Estimated by a model fitted to DFT

| Crystal | Symmetry | System | Method | Migration barrier [eV] |
|---|---|---|---|---|
| CSi | P6_3mc, hexagonal | diffusion of carbon-site cobalt via carbon vacancies, 4H, +1 charge state | ML-estimated DFT-r2SCAN | 4.78 |
| O2Zr | P4_2/nmc, tetragonal | sulfur hopping between interstitial positions, tetragonal, -2 charge state | estimated DFT-r2SCAN | 1.26 |